Estimates for ideal, clean interfaces

At the ML-predicted r2SCAN+rVV10 level, tetragonal CuAu(001)/orthorhombic IrSi(011) shows an interface separation energy of 3.32 J m-2.
At the ML-predicted r2SCAN+rVV10 level, the ZnWO4(010) (wolframite type)–Ag(111) interface (remark: this method failed a lab check: a work of adhesion's change between two substrates) shows a work of interfacial separation per unit area of 0.62 J m-2.